Within ML-r²SCAN+rVV10, Cu2InAlS4 (I-4) is found to have a F_vib including zero-point energy at 200 K of 20.8 meV per atom.

Within ML-DFT-r2SCAN, La2Y3Sn (Pmm2) is found to have a ratio of absorption cross-section to particle volume for a small sphere suspended in water at wavelengths of 700 to 1350 nm of 5.21 μm²/μm³.

Within ML-DFT-r2SCAN, SnNiMgO4 (Imma) is found to have an energy of the next conduction band above the lowest one of 2.31 eV.

MoCd2TiF9 (I-42m) was studied in ML-DFT-r2SCAN, where its width of the magnon spectrum equals 1.72 meV.